formula  symmetry  system  method  remark  result
Nb2O5(100) with an InS(101) overlayer  -  -  ML-r²SCAN+rVV10 with HSE06 band edges  -  E_v(InS) - E_v(Nb2O5) 2.91 eV
ScAl3(100) contact to t-HfO2(001)  -  -  ML-r²SCAN+rVV10 with HSE06 band edges  this method failed a lab check  electron barrier height 1.30 eV
(103)-oriented Mo2TeO6 surface  P42/mnm, tetragonal  from the bulk band edges  ML-r²SCAN+U  -  ionisation energy 5.64 eV
interface of Zn0.1875Mg0.8125S with In0.3125Al0.6875As0.8125Sb0.1875 on GaAs(001)  -  -  ML-HSE06 + SOC  this method failed a lab check  E_c(In0.3125Al0.6875As0.8125Sb0.1875) - E_c(Zn0.1875Mg0.8125S) -0.17 eV
amorphous Ge24In9S54Te13  -  -  ML-r²SCAN+rVV10  a learned potential made the glass  ΔE_f -0.28 eV atom⁻¹
amorphous 64.9SrO–25.7Al2O3–9.5Y2O3 (mol%)  -  -  ML-r²SCAN+rVV10  a learned potential made the glass  density (d) 4.08 g/cm³
BaMg11Pd  P-6m2, hexagonal  -  ML-r2SCAN  -  predicted bandgap 0.00 eV
Bi4Cr2O9  C2/c, monoclinic  -  ML-r²SCAN+U  -  modulus of rigidity (G) 47.3 GPa
Mn3Ag15Te7P3S12  Amm2, orthorhombic  neutral missing S atom, sulfur chemical potential at its upper limit  ML-r²SCAN+rVV10  -  E_form 1.48 eV
Pnma CaMnO3(010) on P-1 HfZrO4(001) [baddeleyite (001)]  -  -  ML-r²SCAN+rVV10 with HSE06 band edges  -  E_v(CaMnO3) - E_v(HfZrO4) 0.17 eV
Os(0001) on an YAlO3(010) (orthorhombic perovskite type) substrate  -  -  ML-r²SCAN+rVV10  this method failed a lab check  work of separation W_sep 2.11 J/m^2
Ba2P2O7 (barium pyrophosphate)  C2/c, monoclinic  -  ML-DD-r²SCANH with spin-orbit coupling  -  predicted bandgap 9.16 eV
YSi/diamond(110) stack  -  -  ML-r²SCAN with HSE06 band edges  this method failed a lab check  electron barrier height 4.22 eV
Sn(100) on a Zr-ended SrZrO3(010) (orthorhombic perovskite type) substrate  -  -  ML-r²SCAN+rVV10  this method failed a lab check  work of separation W_sep 0.67 J/m^2
RaB2O4  Pnnm, orthorhombic  -  ML-HSE06  -  predicted bandgap 6.16 eV
MoTe2 (molybdenum ditelluride)  P-6m2, hexagonal  Mo-site Ta, under the most favorable growth conditions for the defect  ML-r²SCAN+rVV10 with HSE06 band edges  further charges may be stable  formation energy with the Fermi level at midgap -0.08 eV